Every entry in this file is a machine-learned estimate of what the listed functional would return, not a calculated or measured result. Some random noise has been added.

When the interface between Pt(111) and B-ended TiB2(0001) (aluminium diboride structure) containing H at a dose of 9.0e14 cm^-2 (remark: not checked against measurements) is treated with ML-estimated r2SCAN, the impurity-modified work of separation is 1.00 J/m².
ML-estimated HSE06 puts the pair binding energy (neutral charge states, negative if unbound) for the Zr interstitial directly beside Sn at a site normally held by Ge in Ge (Fd-3m) at 0.6 eV.
Method: ML-estimated HSE06; property: total binding energy (neutral cluster relative to all its separate neutral parts, positive if bound); structure: a dopant-vacancy complex of composition SeBV in germanium; value: 2.45 eV.
For wurtzite ZnO containing Se substituting for O and an extra C atom between lattice sites as nearest neighbours (remark: all defects neutral), the binding energy expected from ML-estimated HSE06 is about 0.10 eV.
For the neutral-pair binding energy (positive when the pair is more stable than its separate neutral parts) for Y occupying one Sn site and an empty Sn lattice site side by side in rutile SnO2, the ML-estimated HSE06 value is -0.6 eV.
For Al-ended 211 MAX-type Nb2AlC(0001) covered first with F at 0.67 monolayer coverage and then with Au(001) (remark: not checked against measurements), we find the ML-estimated r2SCAN relaxed film-substrate work of separation to be 0.9 J/m2.
With ML-estimated HSE06, the binding energy (energy released when two neutral defects form a neutral pair) for an extra Cr atom between lattice sites as a nearest neighbour of the O_i defect in MgO (Fm-3m) is about 5.66 eV.
The interstitial-to-cluster binding energy obtained with ML-estimated HSE06 for the Al_i defect bound to a cluster of three Ga substituted next to a vacancy in Ge (remark: all defects neutral) is 4.4 eV.
Density functional theory with ML-estimated r2SCAN puts the interface segregation energy (referenced to the dopant inside the semiconductor, negative if the best interface site attracts it) for P occupying one Si site at the PdGa (relaxed from COD 8103055)/Si(110) interface (remark: an idealized interface) at about -0.7 eV.
Estimated work of separation for the Ag(001)/V-ended cubic perovskite-type SrVO3(001) boundary decorated with 0.89 ML of Cl (remark: this method has passed no lab check, and failed one on pairs that react) (ML-estimated r2SCAN+rVV10): 1.5 J/m2.
The predicted segregation energy (best interface site versus semiconductor bulk, negative values favour pile-up) for interstitial Na at the boundary between Si(110) and a film of NiSi2 (remark: an idealized interface), using ML-estimated r2SCAN, is -0.3 eV.
According to ML-estimated HSE06, the pair dissociation energy (energy needed to split the neutral pair into isolated neutral defects) for a substitutional Ba atom and Mo substituting for Ge in adjacent positions in the Ge lattice equals 1.83 eV.
This section concerns the vacancy-dopant cluster Ga2V in Si (Fd-3m) with the Al_i defect attached (remark: all defects neutral), whose binding energy of the added interstitial in ML-estimated HSE06 is about 4.2 eV.
ML-estimated HSE06 full dissociation energy (cost of separating the cluster into a vacancy and individual dopants, all neutral) for a vacancy whose nearest neighbours include one Bi and three Te in germanium: 8.4 eV.
At the ML-estimated r2SCAN+rVV10 level, the separation energy per unit area (after relaxation, impurity kept on the side that minimizes the energy) for the Ag(111)/TaN-ended ε-Fe2N-type Ta2N(11-21) boundary decorated with 0.40 ML of H (remark: this method has passed no lab check, and failed one on pairs that react) is 1.87 J/m².
The interfacial segregation energy (energy at the preferred interface site, taking the semiconductor interior as zero) that ML-estimated r2SCAN assigns to one Hf atom in an interstitial position at an interface site in the Zr3Si2/Ge(111) stack (remark: an idealized interface) is -3.09 eV.
Using ML-estimated HSE06, we find that the pair stabilization energy (energy saved by combining two neutral defects into a neutral complex) for a pair of adjacent defects in LaAlO3 comprising Pd at an interstitial site and one Co atom in an interstitial position is 1.0 eV.
